Estimates for ideal, clean interfaces

ML-predicted r2SCAN+rVV10 predicts that Pm-3m FeNi3(100) on P-3m1 CaZn2As2(0001) (remark: this method failed a lab check: work of separation) has a W_sep of 2.37 J/m².

ML-predicted r2SCAN+rVV10 predicts that dinickel silicide (001) (Pnma) on a Ge₂ON₂(100) (Cmc2₁) substrate (remark: this method failed a lab check: work of separation) has a W_sep of 2.87 J/m².